At the ML-HSE06 level, Sr2SeI2 (space group P-3m1, no. 164) shows a predicted band gap of 3.92 eV.

At the ML-HSE06 level, ordered CaTe0.5Se0.25S0.25 (space group Fmm2, no. 42) shows a predicted band gap of 2.49 eV.

According to ML-HSE06, Al4As2Se3 (space group P21, no. 4) has a predicted band gap of 2.65 eV.

At the ML-HSE06 level, MoBe4C3 (space group P63/mmc) shows a predicted band gap of 0.32 eV.

At the ML-G0W0 with spin-orbit coupling level, Ag6Mg3Ge3Te6As4S42 (space group C2, no. 5) shows a predicted band gap of 2.13 eV.

According to ML-HSE06, Pb3P2O8 (space group C2/c, no. 15) has a predicted band gap of 4.70 eV.

According to ML-HSE06, SrLa2Sn2 (space group P4/mbm) has a predicted band gap of 0.00 eV.

According to ML-HSE06, the thallium aluminum bismuth selenide Tl3AlBi2Se6 (space group C2/m, no. 12) has a predicted band gap of 0.79 eV.

At the ML-HSE06 level, Sr2Ac4Cd4Ni3O18 (space group P21) shows a predicted band gap of 1.65 eV.

At the ML-HSE06+D3 level, the sodium lithium tin telluride NaLiSnTe2 (space group Pnma, no. 62) shows a predicted band gap of 1.53 eV.

At the ML-HSE06 level, Ga2SeS2 (space group R-3m, no. 166) shows a predicted band gap of 0.97 eV.

According to ML-HSE06, Y4SeS2 (space group R-3m, no. 166) has a predicted band gap of 0.00 eV.

At the ML-HSE06 level, Ba3SrBi2O9 (space group P-3m1) shows a predicted band gap of 1.14 eV.

According to ML-HSE06, MgScBi3IrO9 (space group Pm) has a predicted band gap of 1.20 eV.

According to ML-HSE06, the barium strontium tin oxide Ba3SrSnO6 (space group R-3c, no. 167) has a predicted band gap of 4.57 eV.

According to ML-HSE06, the copper antimonide Cu7Sb (space group P21/m, no. 11) has a predicted band gap of 0.00 eV.

At the ML model of an optimally tuned hybrid with spin-orbit coupling level, the barium silver phosphide BaAgP (space group I41md, no. 109) shows a predicted band gap of 0.81 eV.

At the ML-HSE06 level, the thallium bismuth chloride Tl3Bi2Cl9 (space group P321, no. 150) shows a predicted band gap of 3.86 eV.

According to an ML model of an optimally tuned hybrid, CaB2O4 (space group Pccn, no. 56) has a predicted band gap of 9.70 eV.

At the ML-evGW0 level, PF5 (space group P63/mmc) shows a predicted band gap of 11.26 eV.

According to ML-HSE06, NiV8Mn2MgO24 (space group Amm2, no. 38) has a predicted band gap of 2.32 eV.

According to ML-HSE06, the magnesium scandium molybdenum nitride Mg4Sc2MoN6 (space group C2, no. 5) has a predicted band gap of 1.01 eV.

At the ML-HSE06 level, Sn18InB9Te5P6 (space group Cm, no. 8) shows a predicted band gap of 0.22 eV.

At the ML-HSE06 level, Sr2Np6BCl17 (space group I4/m) shows a predicted band gap of 2.03 eV.